Estimates from a network trained on simulations for materials that may not exist (not simulated directly):

ML-r2SCAN+rVV10 predicts that the Pd(100)/Sb$_2$Te$_3$ monolayer contact has an unrelaxed separation energy per unit area of 2.36 J/m^2. ML-HSE06+SOC predicts that the AlAs$_{0.25}$P$_{0.6875}$Sb$_{0.0625}$–Al$_{0.5}$Ga$_{0.5}$As$_{0.5}$P$_{0.5}$ heterointerface, strained to GaAs (001) (remark: this method failed a lab check) has a valence band offset (AlAs$_{0.25}$P$_{0.6875}$Sb$_{0.0625}$ relative to Al$_{0.5}$Ga$_{0.5}$As$_{0.5}$P$_{0.5}$) of -0.16 eV. ML-r2SCAN+rVV10 with HSE06 band edges predicts that the TaMoN(001) [P4/nmm]/AgInO$_2$(01$\bar{1}$2) [R$\bar{3}$m] interface (remark: this method failed a lab check) has an electron injection barrier of -0.18 eV. ML-DFT-r2SCAN gives trigonal Rb$_6$Sc$_4$Se$_6$S$_6$O$_{41}$ (P$\bar{3}$m1) a modulus of rigidity of 20.4 GPa. ML-DFT-r2SCAN gives monoclinic K$_2$CaCeO$_4$ (P2/m) a hole effective mass of 2.84 mₑ. ML-r2SCAN+rVV10 gives rhombohedral Y$_8$Hg$_2$Se$_3$O (R3m) a B$_0$ of 74 GPa. ML-r2SCAN+rVV10 with HSE06 band edges gives the TaN(10$\bar{1}$0) [P$\bar{6}$m2]/BaMg$_2$P$_2$(10$\bar{1}$1) [P$\bar{3}$m1] interface (remark: this method failed a lab check) an electron injection barrier of 1.23 eV. ML-r2SCAN+rVV10 gives Ag3TaTe4 (P-43m) (remark: without LO-TO splitting) a maximum zone-center phonon frequency (no LO-TO splitting) of 201 cm-1. ML-r2SCAN+rVV10 predicts that monolayer Bi2Te3 on TiN(110) has an unrelaxed separation energy per unit area of 1.44 J/m^2. ML-r2SCAN+rVV10 gives amorphous In54Ga25Bi21 oxide (remark: a learned potential made the glass) a gravimetric density of 6.92 g/cm³. ML-DFT-r2SCAN predicts that Al and Sr on each other's sites in monoclinic SrCa$_3$Al$_5$Ag$_9$ (Pm) (charge: 0) has a formation energy of a pair of neighbouring anti-site defects of 1.59 eV. ML-HSE06+D3 gives orthorhombic NiTaP$_8$F$_{24}$ (Cmm2) an estimated band gap of 1.61 eV. ML-r2SCAN with HSE06's shift predicts that glassy Sn–Hf–Ta–O (12.4 at.% Sn, 10.5 at.% Hf, 8.9 at.% Ta and 68.2 at.% O) (remark: a learned potential made the glass; this method failed a lab check) has an estimated optical band gap E$_g$ from the Tauc plot of 4.19 eV. ML-DFT-r2SCAN gives orthorhombic LaGaO$_3$(010) surface (Pnma) a VBM depth below vacuum of 5.86 eV. ML-DFT-r2SCAN gives triclinic Zn$_{16}$Ge$_{15}$SiAs$_8$P$_{24}$(11$\bar{2}$) surface (P1) a specific surface energy of 0.89 J/m^2. an ML model of a dielectric-dependent hybrid+SOC gives the La$_{0.5}$Bi$_{0.5}$ScO$_3$–Ba$_{0.5}$Sr$_{0.5}$Zr$_{0.5}$Ge$_{0.5}$O$_3$ heterointerface, strained to NaNbO$_3$ (001) (remark: this method failed a lab check) a conduction band offset (Ba$_{0.5}$Sr$_{0.5}$Zr$_{0.5}$Ge$_{0.5}$O$_3$ relative to La$_{0.5}$Bi$_{0.5}$ScO$_3$) of 1.43 eV.